Estimates, from a fitted model

Columns: ML-estimated fundamental band gap [eV]; ML-estimated ΔH_f [eV/atom]
LiRbSe: 3.19 -1.38
Pr₀.₀₁MnNiSe₁.₉₉: 0.88 -0.59
Tl₉TbS₆: 1.20 -0.64
monoclinic Te₈.₃₅In₈S₆.₆₅ (C2/c): 1.25 -0.45
orthorhombic Lu₀.₉₉Ce₀.₀₁AlO₃ (Pnma): 7.94 -3.74
BiOBr₀.₈Cl₀.₂: 2.77 -1.23
Cd0.926In0.0026Te1.008Al0.0634: 1.61 -0.51
Ba2MnSe4: 0.98 -1.59